Source of all values: a machine-learned model estimating the named method's output, not calculations or measurements. Some random noise has been added.

Method: ML-predicted r2SCAN+rVV10; property: relaxed film-substrate work of separation; structure: calcium hexaboride-structured YB6(111) covered first with hydrogen impurities at 9.2e14 cm⁻² and then with Ag(111) (remark: this method has passed no lab check, and failed one on pairs that react); value: 0.8 J/m².
The ML-predicted hybrid DFT (HSE06) number for the binding energy for neutral defects (> 0 is attractive) of a Cl–Co defect pair (Cl(i)–Co(Si)) in diamond cubic Si is 1.2 eV.
Question: For substitutional Sb neighboring a Co interstitial defect in diamond cubic Si (Fd-3m, cubic), what is the pair binding energy for neutral pair from neutral constituents (isolated defects minus complex) in ML-predicted hybrid DFT (HSE06)? Answer: about 0.3 eV.
The segregation energy per atom (most stable interface position minus a position inside the semiconductor) that ML-predicted DFT (r2SCAN) assigns to a substitutional tin atom sitting between the YSi film and the Ge(110) surface (remark: an idealized interface) is -0.15 eV.
For the complex formed when one sodium atom in an interstitial position joins the Sb4V cluster in diamond-cubic germanium (Fd-3m, #227), the sequential binding energy (energy with which the preformed neutral cluster holds one further neutral interstitial) expected from ML-predicted hybrid DFT (HSE06) is 0.8 eV.
Note that the ML-predicted r2SCAN+rVV10 interfacial work of separation (both surfaces relaxed, impurity retained by the one that binds it more strongly) for TaN-terminated ε-Fe2N-structured Ta2N(11-21) covered first with 7.8 atoms/nm² of chromium and then with In(101) (remark: this method has passed no lab check, and failed one on pairs that react) is 3.0 J/m².
For the E_b (energy cost of separating the pair) for neutral pair from neutral constituents for P on Ge's site next to interstitial Ta in diamond-cubic Ge (Fd-3m), the ML-predicted hybrid DFT (HSE06) value is 0.6 eV.
Entry for lithium niobate-structured LiNbO3(11-20) coated with Pt(001), with oxygen impurities at 9.8e14 cm⁻² at the boundary (remark: this method failed a lab check: a work of adhesion's change between two substrates): ML-predicted r2SCAN+rVV10 impurity-modified work of separation = 0.9 J/m².
The ML-predicted hybrid DFT (HSE06) number for the binding energy (positive if they attract) (between neutral defects) of silicon-site copper neighboring silicon-site ruthenium in zinc-blende Si0.5Ge0.5 (ordered alloy) is 0.5 eV.
Our ML-predicted hybrid DFT (HSE06) estimate of the binding energy (positive if they attract) (between neutral defects) for Bi on O's site next to interstitial Fe in ceria (CeO2) (Fm-3m) is 1.7 eV.
ML-predicted r2SCAN+rVV10 | an overlayer of W(110) on Co2Si-structured Ni2Si(210) with 1.4e15 atoms/cm² of nitrogen at the buried interface (remark: this method has passed no lab check, and failed one on pairs that react) | work of adhesion (energy per area to part the interface into relaxed surfaces, leaving the impurity where the energy is lower) | 2.11 J/m²
As for an interface holding 9.0e14 titanium atoms per square centimetre between TiAl(101) and β-YF3-structured YF3(010) (remark: not checked against measurements), the separation energy per unit area (after relaxation, impurity kept on the side that minimizes the energy) with ML-predicted DFT (r2SCAN) comes out at 0.8 J/m².
Applied to an interface holding 1/3 ML of hydrogen between Au(111) and rock salt-structured HfN(110) (remark: not checked against measurements), ML-predicted DFT (r2SCAN) gives the relaxed film-substrate work of separation as 1.5 J/m².
The table lists the ML-predicted hybrid DFT (HSE06) binding energy of the complex (neutral pair from neutral constituents, positive means attraction) for the C interstitial adjacent to the vanadium interstitial in zinc blende Si$_{0.5}$Ge$_{0.5}$ (ordered alloy structure) as 1.73 eV.
In this work, the interfacial work of separation for the Pd(111)-on-wolframite-structured ZnWO4(010) interface carrying boron at 0.60 monolayer coverage (remark: this method failed a lab check: a work of adhesion's change between two substrates) at the ML-predicted r2SCAN+rVV10 level is 1.2 J/m².
The value we adopt for the ML-predicted DFT (r2SCAN) interfacial segregation energy (energy at the preferred interface site, taking the semiconductor interior as zero) of the Os/Ge(110) heterointerface hosting aluminum at an interstitial site (remark: an idealized interface) is -2.6 eV.
ML-predicted DFT (r2SCAN) predicts the segregation energy (negative when the best interface site is more stable than a site inside the semiconductor) for the Sb_Si substitutional defect at the SiGe(110) face beneath a layer of VGe2 (remark: an idealized interface) to be -1.6 eV.
